Estimated by a model fitted to DFT

ML-predicted r²SCAN+rVV10 run on Pa-3 SrN2O6(110) on F-43m AlSb(110) finished: work of separation W_sep = 0.5 J/m²
ML-predicted r²SCAN+rVV10 run on tetragonal Nb4N5(100)/tetragonal Ba2ZnN2(001) interface (remark: this method failed a lab check: work of separation) finished: work of separation W_sep = 2.1 J/m²
ML-predicted r²SCAN+rVV10 run on cubic niobium(110)/hexagonal cobalt(10-11) interface finished: work of separation W_sep = 4.7 J/m²
ML-predicted r²SCAN+rVV10 run on monoclinic Nb2Se(100)/orthorhombic barium zinc fluoride (010) interface (remark: this method failed a lab check: work of separation) finished: work of separation W_sep = 0.5 J/m²